Machine-learning estimates, not calculations

According to ML-estimated r2SCAN+rVV10, MAX-phase Zr$_{2}$InN(0001) on top of delafossite PtCoO$_{2}$(01$\bar{1}$2) has a work of separation of 4.45 J/m².

At the ML-estimated r2SCAN+rVV10 level, hexagonal YCu$_{5}$(10$\bar{1}$0) on top of orthorhombic NiSi(001) shows a work of separation of 3.39 J/m².

According to ML-estimated r2SCAN+rVV10, orthorhombic BaAg$_{2}$(011) on top of orthorhombic Zn$_{2}$SnO$_{4}$(001) [spinel (100)] (remark: this method failed a lab check: work of separation) has a work of separation of 1.78 J/m².

At the ML-estimated r2SCAN+rVV10 level, P4132 Nb3Al2C(100) on Fm-3m Tl2PtCl6(100) (remark: this method failed a lab check: work of separation) shows a work of separation of 1.44 J/m².

According to ML-estimated r2SCAN+rVV10, cubic KZnF$_{3}$(110) on top of zircon-type CaCrO$_{4}$(101) has a work of separation of 0.69 J/m².

At the ML-estimated r2SCAN+rVV10 level, P4/mbm Mo3B2(100) on P42/mnm MgF2(100) (remark: this method failed a lab check: work of separation) shows a work of separation of 0.64 J/m².

At the ML-estimated r2SCAN+rVV10 level, orthorhombic PtGe(011) on top of hexagonal PdTe(10$\bar{1}$0) shows a work of separation of 1.47 J/m².

At the ML-estimated r2SCAN+rVV10 level, cubic TaIr$_{3}$(111) on top of cubic NaCl(100) (remark: this method failed a lab check: work of separation) shows a work of separation of 0.44 J/m².

According to ML-estimated r2SCAN+rVV10, tetragonal Ti$_{5}$Si$_{4}$(001) on top of tetragonal VNi$_{3}$(001) has a work of separation of 4.41 J/m².

According to ML-estimated r2SCAN+rVV10, TaN(10$\bar{1}$1) [P$\bar{6}$2m] on top of C15 YRh$_{2}$(110) has a work of separation of 3.24 J/m².

At the ML-estimated r2SCAN+rVV10 level, α-Pt$_{2}$Si(100) on top of orthorhombic SrZrO$_{3}$(010) (remark: this method failed a lab check: work of separation) shows a work of separation of 1.29 J/m².

According to ML-estimated r2SCAN+rVV10, C2/m Pt3Si(10-1) on Fm-3m ErAs(100) has a work of separation of 2.08 J/m².